# Output of a DFT surrogate for materials that may not exist

We ran ML-r2SCAN with HSE06 band edges on the point defect $\mathrm{F_{Se}}$ in monoclinic Cu$_{2}$CdSiSe$_{2}$S$_{2}$ (space group C2, monoclinic) (remark: further charges may be stable) and found that its (-1/0) defect level above the top of the valence band is 1.74 eV.

When the point defect $\mathrm{F_{S}}$ in triclinic Pm$_{8}$Mg$_{16}$SnPb$_{7}$S$_{32}$ (space group P1, triclinic) is calculated with ML-HSE06 hybrid DFT (remark: further charges may be stable; 4f levels left out), the (-1/0) defect level above the top of the valence band is 1.60 eV.

We ran ML-DD-RSH-CAM on the point defect $\mathrm{La_{Sr}}$ in orthorhombic Sr$_{4}$RhTaO$_{8}$ (space group Cmmm, orthorhombic) (remark: further charges may be stable) and found that its (-1/0) defect level above the top of the valence band is 4.15 eV.

When the point defect $\mathrm{O_{As}}$ in monoclinic SbTe$_{6}$As$_{3}$ (space group Pm, monoclinic) is calculated with ML-r2SCAN with HSE06 band edges (remark: further charges may be stable), the (-1/0) defect level above the top of the valence band is 0.12 eV.